Crystal  Symmetry  Method  Remark  Result
rock salt-structured magnesium oxide (110) with an osmium(0001) overlayer  -  ML-r2SCAN+rVV10  this method failed a lab check  work of separation 2.2 J/m²
Be₂MgO₃(110) surface  Immm, No. 71  ML-r2SCAN+U  -  surface energy 1.0 J/m2